AgK2SbS4 (Pnn2, No. 34), substitutional Sr on the Ag site (Sr_Ag) / ML-r2SCAN+rVV10 with HSE06 band edges (remark: further charges may be stable) / transition level ε(0/1+) measured from the VBM: 1.6 eV